# Values estimated by a neural network for possibly hypothetical materials

Formula & Space group & Case & Functional & Remark & Result \\
\hline
1T-TaSe2/1L GeS junction & - & - & ML-r2SCAN+rVV10 & - & energy per unit area to separate the interface into unrelaxed slabs 0.32 J m-2 \\
Ti4Al3Si (titanium aluminum silicide) & No. 123 & - & ML-DFT (r2SCAN) & - & intraband plasma frequency 3.86 eV \\
Ga3In3Y8Te5Se & No. 189 & - & ML-r2SCAN+rVV10 & - & E_f -1.23 eV/atom \\
Al0.25Ga0.75P/Cd0.625Mg0.375Se on GaP(001) & - & - & ML-HSE06 + spin-orbit coupling & this method failed a lab check & conduction-band edge of Cd0.625Mg0.375Se above that of Al0.25Ga0.75P -0.61 eV \\
RbNa3O2 (rubidium sodium oxide) & No. 164 & - & ML-r2SCAN+rVV10 & - & K_0 40.6 GPa \\
BaTlBi intermetallic & No. 156 & - & ML-hybrid DFT (HSE06) & - & predicted bandgap 0.45 eV \\
VGa6Fe3Zn2O18 & No. 189 & - & ML-r2SCAN+U & - & shear modulus G 68 GPa \\
P4/mmm PdHg(101) on Pm-3m BaSnO3(110) & - & - & ML-r2SCAN+rVV10 & this method failed a lab check & W_sep 1.08 J m-2 \\
Sn3GeTe6 & No. 148 & - & ML-HSE06 with spin-orbit coupling & - & predicted bandgap 0.06 eV \\
Cu2InVS4 (copper indium vanadium sulfide) & No. 40 & - & ML-HSE06, on the structure from r2SCANh & - & ε_∞ (HSE06) 6.78 \\
YCr3Te (yttrium chromium telluride) & No. 115 & - & ML-DFT (r2SCAN) & - & K_0 65 GPa \\
BaV2F12 (barium vanadium fluoride) & No. 5 & - & ML-r2SCAN+rVV10 & - & hole effective mass 22.7 m0 \\
SrMgS2O8 & No. 59 & - & ML-hybrid DFT (HSE06) & - & predicted bandgap 7.87 eV \\
CaTi4Ir5 intermetallic & No. 156 & - & ML-DFT (r2SCAN) & - & intraband plasma frequency 3.16 eV \\
Sr4SnN4 (strontium tin nitride) & No. 14 & (010) slab, from the bulk band edges & ML-DFT (r2SCAN) & - & VBM depth below vacuum 2.79 eV \\
Mo(110) coating on BaO-terminated BaZrO3(001) & - & - & ML-r2SCAN+rVV10 & this method failed a lab check & W_sep 0.93 J m-2 \\